Estimated by a model fitted to DFT

crystal & theory & remark & work of separation [J/m²] \\
\hline
Ta$_{3}$AlC$_{2}$ (0001)/In$_{2}$Ge$_{2}$O$_{7}$ (110) interface & ML-r²SCAN+rVV10 & this method failed a lab check: work of separation & 3.27 \\
Ti$_{2}$AlC (0001)/Nb$_{4}$AlC$_{3}$ (0001) interface & ML-r²SCAN+rVV10 & - & 4.97 \\
Si (110)/Lu$_{2}$WO$_{6}$ (001) interface & ML-r²SCAN+rVV10 & - & 1.9 \\
PbO (100)/hexagonal MoTe$_{2}$ (0001) interface & ML-r²SCAN+rVV10 & - & 0.28 \\